# Approximate values from a learned model

ML-r2SCAN+rVV10 with HSE06 band edges gives YB4 (001) on Ba2ZnN2 (110) (remark: this method failed a lab check) an electron barrier of 0.10 eV.
ML-r2SCAN+rVV10 with HSE06 band edges predicts that HfSiS (001) on hexagonal CdSe (0001)A (remark: this method failed a lab check) has an electron barrier of 0.34 eV.
ML-r2SCAN+rVV10 with HSE06 band edges gives ThIr5 (0001) on Cu2CdSnS4 (103), coincidence cell 3 (remark: this method failed a lab check) an electron barrier of 0.28 eV.
ML-r2SCAN+rVV10 with HSE06 band edges predicts that P-3m1 Ti2O(01-11) on Aem2 Bi2TeO5(100) (remark: this method failed a lab check) has an electron barrier of 1.07 eV.
ML-r2SCAN+rVV10 with HSE06 band edges predicts that TaAs (101) on AlInN2 (010) [wurtzite (10-10)] (remark: this method failed a lab check) has an electron barrier of 0.37 eV.
ML-r2SCAN+rVV10 with HSE06 band edges gives Cu2SnTe3 (010) on BaCu2O2 (101) (remark: this method failed a lab check) an electron barrier of 1.58 eV.
ML-r2SCAN+rVV10 with HSE06 band edges gives PdSb2 (100) on CaO (100) (remark: this method failed a lab check) an electron barrier of 3.45 eV.
ML-r2SCAN+rVV10 with HSE06 band edges gives YB4 (001) on AlAs (100), coincidence cell 2 (remark: this method failed a lab check) an electron barrier of 0.88 eV.